ML-r2SCAN gives the Mg4Pt2Ag3 (100) surface (space group C2/m, No. 12) a surface energy of 1.07 J/m².
ML-r2SCAN+rVV10 gives TmIrTe (space group F-43m, No. 216) (remark: 4f levels left out) a predicted band gap of 0.00 eV.
ML-HSE06 predicts that Sr8Hg7BeS16 (space group P-1, No. 2) has an electronic permittivity of 4.95.
ML-DD-RSH-CAM with spin-orbit coupling gives La10S19 (space group P1, No. 1) a predicted band gap of 1.67 eV.
ML-r2SCAN+rVV10 gives amorphous Se49As40Ge11 (remark: a learned potential made the glass) a formation energy of -0.06 eV/atom.
ML-HSE06 + SOC gives the As–GaAsP (P content 87.5%) heterointerface, strained to InAs (001) (remark: this method failed a lab check) an electron barrier from the first layer into the second of 0.15 eV.
ML-DD-RSH-CAM gives Dy2Zr2O7 pyrochlore (remark: 4f levels left out) a predicted band gap of 5.75 eV.
ML-r2SCAN predicts that the Mg4HfN4 (133) surface (space group P-1, No. 2) (from the bulk band edges) has an ionization potential of 4.28 eV.